| Crystal | Theory | Valence offset (film less substrate) [eV] |
|---|---|---|
| orthorhombic Ag3PS4(100)/orthorhombic Sr2Ta2O7(010) heterojunction, fit 2 | ML-r²SCAN+rVV10 with HSE06 band edges | 1.73 |
| hexagonal SrTa4O11(10-12)/tetragonal CuInS2(110) heterojunction | ML-r²SCAN+rVV10 with HSE06 band edges | -2.61 |
| cubic AgBr(100)/cubic Rb2SnCl6(111) heterojunction | ML-r²SCAN+rVV10 with HSE06 band edges | 2.48 |
| Pnma Sb2S3(100) on F-43m BeTe(110) | ML-r²SCAN+rVV10 with HSE06 band edges | -1.09 |
| tetragonal K2MgH4(001)/tetragonal HgCdTe2(001) [zincblende (100)] heterojunction | ML-r²SCAN+rVV10 with HSE06 band edges | -0.82 |
| orthorhombic ScAlO3(100)/tetragonal InGaP2(100) [zincblende (110)] heterojunction | ML-r²SCAN+rVV10 with HSE06 band edges | -3.09 |
| orthorhombic ZnSb(100)/cubic SiGe(110) heterojunction | ML-r²SCAN+rVV10 with HSE06 band edges | 0.01 |
| cubic NaCl(100)/tetragonal InGaSb2(001) [zincblende (100)] heterojunction | ML-r²SCAN+rVV10 with HSE06 band edges | -4.03 |
| I41/amd BaCu2O2(001) on P63/mmc AgAlO2(10-10) | ML-r²SCAN+rVV10 with HSE06 band edges | 1.68 |
| orthorhombic SiSe2(010)/orthorhombic YScO3(100) heterojunction, fit 2 | ML-r²SCAN+rVV10 with HSE06 band edges | 0.48 |
| monoclinic Ba2TiO4(001)/orthorhombic BaSiO3(001) heterojunction | ML-r²SCAN+rVV10 with HSE06 band edges | 0.81 |
| rhombohedral KLaO2(0001)/tetragonal CuGaS2(110) heterojunction | ML-r²SCAN+rVV10 with HSE06 band edges | 1.25 |
| Pnma SrY2O4(001) on P21/c SrNb2O6(010) | ML-r²SCAN+rVV10 with HSE06 band edges | 0.71 |
| tetragonal Ba2ZrS4(001)/rhombohedral RhF3(10-14) heterojunction | ML-r²SCAN+rVV10 with HSE06 band edges | 0.47 |
| cubic HfPdSn(100)/tetragonal ZrSiO4(100) heterojunction | ML-r²SCAN+rVV10 with HSE06 band edges | 4.69 |
| cubic CsAu(110)/tetragonal RbN3(112) heterojunction | ML-r²SCAN+rVV10 with HSE06 band edges | 2.23 |